A fitted model's guesses

We ran ML-HSE06 + SOC on the junction between Ge<sub>0.15625</sub>Si<sub>0.84375</sub> and Ge<sub>0.71875</sub>Si<sub>0.28125</sub>, coherently strained to (110)-oriented GaAs (remark: this method failed a lab check) and found that its conduction-band edge of Si<sub>0.28125</sub>Ge<sub>0.71875</sub> above that of Si<sub>0.84375</sub>Ge<sub>0.15625</sub> is 0.3 eV. When triclinic AsP<sub>2</sub>Sr<sub>3</sub> (P-1, no. 2) is calculated with ML-r²SCAN, the effective hole mass is 1.0 mₑ.